Estimated by a model fitted to DFT

| Crystal | Symmetry | System | Functional | Result |
|---|---|---|---|---|
| In0.5Ga0.5As, with In and Ga in alternate (001) planes (the real alloy is mostly random) | - | Sc on In's site next to Ta on In's site | surrogate HSE06 | binding energy of the complex formed via Sc_In(0) + Ta_In(0) → Sc_In–Ta_In(0) 0.02 eV |
| β-Ga2O3 | - | Fe occupying one Ga site immediately neighbouring substitutional Hf on the Ga site | ML-estimated HSE06 | E_B (neutral) 1 eV |
| zircon, ZrSiO4 | - | Lu at a site normally held by Zr and Zn substituting for Zr on neighbouring sites | ML-HSE06 | fixed-charge binding energy (q = -3) -0.5 eV |
| anatase TiO2 | I41/amd | B_Ti-C_i complex | ML-predicted HSE06 | binding energy of the complex formed via B_Ti(-1) + C_i(+4) → B_Ti–C_i(+3) 2.17 eV |